Approximate values: calculated results with some random noise added.

The approximate HSE06 prediction for the segregation energy (from the interior of Al0.5Ga0.5As) of Bi in place of As at the interface of Al0.5Ga0.5As on GaAs(001) (1.56×10¹⁴ per cm²) is -0.12 eV.
Turning to the Be-vacancy pair (BeGa–VO) in monoclinic gallia, the approximate HSE06 binding energy (positive if they attract) (Fermi level at mid-gap) amounts to 2.2 eV.
The entry for the vacancy-H pair (V_Cu–H_i) in cubic Cu2O (dicopper oxide) (Pn-3m, cubic) records the approximate HSE06 binding energy (positive if they attract) (v_Cu(-1) + H_i(+1) → v_Cu–H_i(0)) as 2.56 eV.
The approximate r²SCAN value of the solute-vacancy binding energy (positive if they attract) for Rh-vacancy-assisted migration of Rh-site Al in fcc metallic rhodium (Fm-3m, cubic) is about -0.05 eV.
The approximate r²SCAN prediction for the upper bound on the migration barrier (within the (1 0 -1) plane) of interstitial Sn diffusion in θ-aluminium oxide (C2/m, monoclinic, neutral charge state) is about 3.09 eV.
Applied to Ti-vacancy-assisted migration of Ti-site W in hcp titanium (P63/mmc, hexagonal), approximate r²SCAN gives the activation energy of diffusion as about 3.50 eV.
Note on Ia-3 La2O3(110) on Fm-3m ScN(100): valence offset (film less substrate) with approximate r²SCAN+rVV10 with HSE06 band edges is -2.6 eV.
Approximate r²SCAN puts the binding energy (positive if they attract) (In_Ga(0) + N_i(0) → In_Ga–N_i(0)) for In on Ga's site next to interstitial N in wurtzite GaN (P63mc) at -0.50 eV.
In approximate r²SCAN+rVV10, the unrelaxed work of separation associated with single-layer α-In2Se3 (octahedral In down) in contact with Sc (0001) (remark: the sheet didn't stay whole) is about 7.0 J/m².
Approximate r²SCAN+rVV10 puts the unrelaxed work of separation for single-layer WSSe (Se side down) in contact with Td-WTe2 at 0.15 J/m².
The binding energy (positive if they attract) (La_Hf(-1) + v_O(+1) → La_Hf–v_O(0)) for La on Hf's site next to a vacancy of O in HfZrO4 (Pc, an ordered alloy), according to approximate r²SCAN, is 1.36 eV.
In the case of S-vacancy-assisted migration of S-site N in zinc-blende ZnS (F-43m, cubic, 1- charge state) (remark: The lowest form's or the saddle's largest moves, in the smaller cell and then in HSE06, add up to over 0.8 Å, so HSE06's value is less sure), the top of the highest hop in which the guest moves from approximate r²SCAN is about 3.40 eV.
The value we adopt for the approximate HSE06 binding energy (positive if they attract) (between neutral defects) of the Al-Li pair (Al_Si–Li_i) in diamond cubic silicon is about 1.37 eV.
We consider Zn_Ge or Zn_Si at the interface between Si and the Si0.75Ge0.25(001) substrate (1.66×10¹⁴ cm⁻²) (remark: the alloy is an ordered stand-in), for which the approximate HSE06 segregation energy (from the interior of Si0.75Ge0.25) is -0.07 eV.
